Formula, Space group, Case, Theory, Remark, Transition level above valence band (0/-1) [eV]
InZn3NS3, R3m, substitutional Fe impurity at the In site, ML-DD-RSH-CAM, further charges may be stable, 1.7
germanium (Ge), Fd-3m, Sb at a substitutional site, ML-HSE06, further charges may be stable, 1.1
zirconium copper oxide Zr2Cu3O6, Pbca, substitutional Se impurity at the Zr site, ML-r²SCAN with HSE06 band edges, further charges may be stable, 1.2
lithium palladium sulfide Li2PdS2, Immm, H interstitial, ML-r²SCAN with HSE06 band edges, further charges may be stable, 1.8
SrLaAsSe, R3m, N on Se's site, ML-HSE06, further charges may be stable, 0.1
In3CuP2Te2, P-4m2, substitutional C impurity at the P site, ML-r²SCAN+rVV10 with HSE06 band edges, further charges may be stable, 0.0
NbAg3Se2S2, Cmm2, substitutional Ti impurity at the Nb site, ML-r²SCAN+rVV10 with HSE06 band edges, further charges may be stable, 0.2
ZnGa2HfS6, C2, Ga vacancy, ML-HSE06, further charges may be stable, 1.0
molybdenum diselenide (MoSe2), R3m, substitutional Nb impurity at the Mo site, ML-DD-RSH-CAM, further charges may be stable, 0.1
strontium bismuth tantalate (SrBi2Ta2O9), Cmc21, substitutional W impurity at the Ta site, ML-HSE06, further charges may be stable, 3.8
indium aluminum nitride In2AlN3, Cmc21, substitutional Be impurity at the Al site, ML-HSE06, further charges may be stable, 0.6
gallium aluminum telluride GaAl7Te12, Pm, Ga antisite on the Te site, ML-r²SCAN+rVV10 with HSE06 band edges, further charges may be stable, 1.1
barium aluminum telluride BaAl2Te4, P4/nbm, Te antisite on the Al site, ML-r²SCAN+rVV10 with HSE06 band edges, further charges may be stable, 1.4
Hg2GeSiP4, I-4, vacant P site, ML-DD-RSH-CAM, further charges may be stable, 0.6
strontium lithium antimonide SrLiSb, P63/mmc, vacant Sr site, ML-HSE06, further charges may be stable, 0.0
zinc rhodium selenide ZnRh2Se4, Fd-3m, H interstitial, ML-HSE06, further charges may be stable, 1.1